1. YV₇In₆Mo₄₉ [Ia-3]: ML-r2SCAN Poisson's ratio ν 0.309
2. Zr3In3GaRh3 [P4/mmm]: ML-r2SCAN ε″ (interband, 0.5 eV) 40.5
3. Sc6AsTe5 [R3]: ML-r2SCAN+rVV10 reflectance at 550 nm 23.5 %
4. GaRhIr₃ [P-1]: ML-r2SCAN predicted band-gap energy (incl. SOC) 0.00 eV
5. HfNiGa2 [Cmcm]: ML-r2SCAN product of bulk resistivity and mean free path (ρ_0λ) along the optimal axis 13.7 ×10⁻¹⁶ Ω m²
6. Ti₂VN₃ [P6₃/mmc]: ML-r2SCAN magnitude of the spin polarisation P at the Fermi energy 0.0 %
7. SrMg₃VSn₈Ir₇ [I4mm]: ML-r2SCAN absorption cross section per unit volume of a small sphere in water from 400 to 700 nm 12.6 μm²/μm³
8. Y₆Al₄Ag₇Pt₂ [Cm]: ML-r2SCAN absorption cross section per unit volume of a small sphere in water from 700 to 1350 nm 5.78 μm²/μm³
9. MgZn₂W₂Se₅S₂ [P1]: ML-r2SCAN F_vib(200 K) 13.4 meV atom⁻¹
10. LaCu2 [C2/m]: ML-r2SCAN ε″ (interband, 1.5 eV) 23.9
11. Ba₂CaSeO₆ [Fm-3m], calculated at 300 K: ML-r2SCAN median MFP of heat-carrying phonons 37 nm
12. Zn₂Ni₃P [R-3m]: ML-r2SCAN plasmonic figure of merit −ε′/ε″ at 633 nm 0.25
13. Ag₂InAl₃ [Cc]: ML-r2SCAN DOS(E_F) 0.320 per eV per atom
14. Ta33Be7Ga7Pd [Immm]: ML-r2SCAN lowest Drude plasma frequency 2.22 eV
15. Na₄Al₃Si₃O₁₂Cl [P1]: ML-r2SCAN conduction-band polaron binding energy 172 meV
16. CdGaAsS [I2₁2₁2₁]: ML-r2SCAN+rVV10 electron DOS mass m_de 0.092 m0
17. La₂Ho₂Ga₁₆Pd [I4/mmm]: ML-r2SCAN reflectance at 450 nm 62.6 %
18. Sb₂O₂(TeO₃) [C2/c]: ML-r2SCAN+rVV10 F_vib(298 K) 19 meV atom⁻¹
19. In2TeS4 [I4/m], (100) surface: ML-r2SCAN+rVV10 isotropic part of the surface stress tensor (positive for tension) 0.02 N/m
20. PrMg₂VN₄ [Pmn2₁]: ML-r2SCAN ε_ionic 8.1
21. La2GaAlO6 [R-3], Pb on La's site: ML-r2SCAN, against HSE06's band edges depth of the defect's deepest level from the nearer band edge 1.64 eV
22. ZnGaScTe₂Se₂ [P1]: ML-r2SCAN+rVV10 universal elastic anisotropy index 1.30
23. Sr₄ZnAl [Pmc2₁]: ML-r2SCAN Debye characteristic temperature 177 K
24. Li₃SiH₃S₂ [I4cm]: ML-HSE06 predicted direct band gap 4.60 eV